Q: What does ML-r2SCAN shifted to the HSE06 gap give for RhIF6 (P-1, no. 2)?
A: The direct absorption onset at α = 1 μm⁻¹ is 2.88 eV.

Q: What does ML-r2SCAN give for MgAu2PtB (P4/mmm, no. 123)?
A: The density of states at the Fermi level with spin-orbit coupling is 0.340 per eV per atom.

Task: estimate the ML-r2SCAN result for Ca9HfFe4H12O11 (C2).
Answer: largest effective e31 of a substrate-clamped film 0.44 C/m2

Task: estimate the ML-r2SCAN result for Y2MoCo3 (P6_3/mmc, no. 194).
Answer: product of electrical resistivity ρ and carrier mean free path λ 22.1 ×10⁻¹⁶ Ω m²

Q: What does ML-r2SCAN give for LaGeFeIr2 (I-4m2, no. 119) (remark: probably metallic, and in good metals electrons carry most of the heat)?
A: The amorphous limit of the lattice thermal conductivity is 0.646 W m⁻¹ K⁻¹.

Q: What does ML-r2SCAN give for AgFeAs (P4/nmm, no. 129)?
A: The cV(298 K) is 0.300 J/(g K).

Q: What does ML-r2SCAN give for a neutral O vacancy in MgGaAlO4 (Imma) (O-rich)?
A: The formation energy before relaxation is 6.3 eV.

Task: estimate the ML-r2SCAN+U result for C5H6MnN2O6 (P-42m, no. 111).
Answer: Young modulus 30.6 GPa

Q: What does ML-r2SCAN give for Ca2Pd4Ga3Mn (P-4m2, no. 115)?
A: The width of the photon-energy range with hyperbolic dispersion is 0.000 eV.

Task: estimate the ML-r2SCAN result for Ba10(PO4)6S (P-3, no. 147).
Answer: formation energy per atom including spin-orbit coupling -3.06 eV atom⁻¹

Q: What does ML-r2SCAN give for GaNi10Rh6 (P-3m1, no. 164)?
A: The Fermi-level spin polarization is -56 %.

Task: estimate the ML-r2SCAN result for Ti2Rh3Ir3 (Amm2, no. 38).
Answer: Im ε_inter at ħω = 1 eV 36.9

Q: What does ML-r2SCAN give for Sr2Ga5CoSn4Pt6 (Cmmm)?
A: The T_vis of a 10 nm film is 30.0 %.

Q: What does ML-r2SCAN+U give for Cs2CrGa2F8 (P21/c)?
A: The fractional change in magnetic moment per fractional change in volume is -0.02.

Q: What does ML-r2SCAN+U give for Ac3Al2LuO9 (P-3m1, no. 164)?
A: The n-type DOS effective mass is 0.69 m₀.

Q: What does ML-r2SCAN give for Er2Al3Zn3 (P42/nmc)?
A: The reflectivity at 550 nm is 58.8 %.

Q: What does ML-r2SCAN+rVV10 give for BaCdSnSbN (P4/mmm, no. 123)?
A: The reflectivity at 450 nm is 48.9 %.

Task: estimate the ML-r2SCAN shifted to the HSE06 gap+SOC result for RbTl2TaSe4 (I-42m, no. 121).
Answer: optical absorption coefficient for vertical transitions at a wavelength of 589 nm 0.0 per μm

Task: estimate the ML-r2SCAN+SOC result for K4Cr3Ag14Te6S6 (C2/c, no. 15).
Answer: conduction band spin-splitting energy 0.0 meV

Task: estimate the ML-r2SCAN+rVV10 shifted to the HSE06 gap result for K3Ac3Hg2I2Cl12 (P-62m, no. 189).
Answer: direct absorption onset at α = 10 μm⁻¹ 3.95 eV

Q: What does ML-r2SCAN+rVV10 and r2SCAN give for InSbS (Cm, no. 8)?
A: The largest effective e31 of a substrate-clamped film is 0.40 C/m2.

Task: estimate the ML-r2SCAN result for Sr3O2 (P21/c).
Answer: ε′(633 nm) 1.1

Task: estimate the ML-r2SCAN+rVV10 result for Ba2BiSe (Cmcm, no. 63).
Answer: lowest plasma frequency ωp 0.55 eV

Task: estimate the ML-r2SCAN result for PdPt3Al2 (Pmc2_1, no. 26).
Answer: smallest principal value of unscreened ħω_p 3.48 eV

Task: estimate the ML-r2SCAN result for LaCuZn11 (C2/m).
Answer: Im ε_inter at ħω = 0.75 eV 58

Task: estimate the ML-r2SCAN+rVV10 shifted to the HSE06 gap result for SrCaIn2Br6 (R3, no. 146).
Answer: Abbe number (νd) 17.4

Q: What does ML-r2SCAN+SOC give for K5InSn2 (P2_1/m, no. 11)?
A: The spin-splitting strength α in the conduction band is 0.0000 eV Å.

Q: What does ML-r2SCAN give for Ti2Ni4IrGe3 (P-4m2, no. 115)?
A: The predicted band gap including spin-orbit coupling is 0.00 eV.

Task: estimate the ML-r2SCAN result for Y10Sc5Mn6NbCu2 (I4/mcm, no. 140).
Answer: largest principal value of ωp 1.56 eV

Q: What does ML-r2SCAN give for Co2Ni5 (C2/m)?
A: The Im ε_inter at ħω = 1.25 eV is 32.7.

Q: What does ML-r2SCAN+U shifted to the HSE06 gap give for GaWMoO6 (Pc, no. 7)?
A: The direct absorption onset at α = 10 μm⁻¹ is 2.15 eV.

Task: estimate the ML-r2SCAN result for Ti2NbIn2 (C2/m, no. 12).
Answer: lowest plasma frequency ωp 2.16 eV